Q: What does ML-r2SCAN+rVV10 give for P4/nmm NaMgAs(001) on P42/mnm MgH2(100) (remark: this method failed a lab check)?
A: The work of separation (WoS) is 0.26 J/m^2.

Q: What does ML-r2SCAN+rVV10 give for YPd3(110) (Pm-3m) on Nb2Se3(10-1) (P21/m) (remark: this method failed a lab check)?
A: The work of separation (WoS) is 1.59 J/m^2.

Task: estimate the ML-r2SCAN+rVV10 result for P-62m CaAgAs(0001) on Pm-3m FeRh(110) (remark: this method failed a lab check).
Answer: work of separation (WoS) 2.06 J/m^2

Task: estimate the ML-r2SCAN+rVV10 result for Be(0001) (P63/mmc) on InGaP2(112) (P-4m2) [zincblende (110)] (remark: this method failed a lab check).
Answer: work of separation (WoS) 1.26 J/m^2

Task: estimate the ML-r2SCAN+rVV10 result for Fm-3m Ir(100) on P63mc GaN(10-10) (remark: this method failed a lab check).
Answer: work of separation (WoS) 3.01 J/m^2

Q: What does ML-r2SCAN+rVV10 give for C2/c Y2MoO6(100) on Cmce Bi2TeO6(010) (remark: this method failed a lab check)?
A: The work of separation (WoS) is 1.51 J/m^2.

Task: estimate the ML-r2SCAN+rVV10 result for Sc2C(0001) (P-3m1) on PtCoO2(0001) (R-3m) (remark: this method failed a lab check).
Answer: work of separation (WoS) 6.42 J/m^2

Task: estimate the ML-r2SCAN+rVV10 result for Sr2Si(010) (Pnma) on KTbS2(0001) (R-3m) (remark: this method failed a lab check).
Answer: work of separation (WoS) 0.48 J/m^2

Q: What does ML-r2SCAN+rVV10 give for TaN(100) (Fm-3m) on LaMg3(110) (Fm-3m), fit 2 (remark: this method failed a lab check)?
A: The work of separation (WoS) is 1.97 J/m^2.

Task: estimate the ML-r2SCAN+rVV10 result for I-43d Th3Sb4(110) on C2/c Y2SiO5(11-1), fit 2 (remark: this method failed a lab check).
Answer: work of separation (WoS) 1.27 J/m^2

Task: estimate the ML-r2SCAN+rVV10 result for SrGeTeO6(11-20) (P312) on Gd2BiO2(001) (I4/mmm), fit 3 (remark: this method failed a lab check).
Answer: work of separation (WoS) 3.79 J/m^2

Q: What does ML-r2SCAN+rVV10 give for InGaSb2(100) (P-4m2) [zincblende (110)] on InTe(110) (Fm-3m) (remark: this method failed a lab check)?
A: The work of separation (WoS) is 0.82 J/m^2.

Q: What does ML-r2SCAN+rVV10 give for Ti2AlN(0001) (P63/mmc) on ScGe(111) (Cmcm) (remark: this method failed a lab check)?
A: The work of separation (WoS) is 3.64 J/m^2.

Task: estimate the ML-r2SCAN+rVV10 result for Fm-3m K2Te(111) on F-43m GaP(111)A, fit 2 (remark: this method failed a lab check).
Answer: work of separation (WoS) 0.50 J/m^2

Task: estimate the ML-r2SCAN+rVV10 result for TaB2(10-11) (P6/mmm) on La2Hf2O7(110) (Fd-3m) (remark: this method failed a lab check).
Answer: work of separation (WoS) 0.92 J/m^2

Q: What does ML-r2SCAN+rVV10 give for BN(0001) (P63/mmc) on Ti5Si3(0001) (P63/mcm) (remark: this method failed a lab check)?
A: The work of separation (WoS) is 0.77 J/m^2.